Estimated by a model fitted to DFT

Task: estimate the ML-hybrid DFT (HSE06) result for palladium hopping between interstitial positions in zinc-blende AsB (+1 charge state).
Answer: migration barrier 1.05 eV

Task: estimate the ML-estimated DFT (r2SCAN) result for the iron–vacancy pair moving on the hafnium sublattice in polar orthorhombic HfO2 (-3 charge state).
Answer: migration barrier 2.73 eV

Q: What does surrogate hybrid DFT (HSE06) give for a substitutional selenium atom adjacent to interstitial sodium (Se_Si–Na_i) in diamond cubic Si (remark: shallow levels aren't counted)?
A: The (+1/+2) thermodynamic transition level above the valence band edge is 0.21 eV.

Q: What does estimated hybrid DFT (HSE06) give for C on Be's site next to Mg on Be's site in wurtzite BeO (P63mc) (remark: shallow levels aren't counted)?
A: The (0/+2) thermodynamic transition level above the valence band edge is 4.98 eV.

Q: What does surrogate hybrid DFT (HSE06) give for substitutional silicon on the tungsten site adjacent to substitutional strontium on the tungsten site (SiW–SrW) in 2H-S2W (remark: shallow levels aren't counted)?
A: The (-1/0) thermodynamic transition level above the valence band edge is 0.4 eV.

Task: estimate the surrogate hybrid DFT (HSE06) result for substitutional gallium on the oxygen site adjacent to substitutional sulfur on the oxygen site (GaO–SO) in Cu2O (Pn-3m) (remark: shallow levels aren't counted).
Answer: (-1/+1) thermodynamic transition level above the valence band edge 1.12 eV

Q: What does ML-estimated hybrid DFT (HSE06) give for substitutional sodium on the aluminum site adjacent to substitutional silicon on the aluminum site (NaAl–SiAl) in corundum (Al2O3)?
A: The binding energy E_b for Na_Al[-2] + Si_Al[+1] -> (Na_Al–Si_Al)[-1] (energy released on pairing) is 1.12 eV.

Task: estimate the ML-predicted DFT (r2SCAN) result for the sulfur–vacancy pair moving on the oxygen sublattice in rhombohedral LiO3Ta (neutral).
Answer: migration barrier 3.42 eV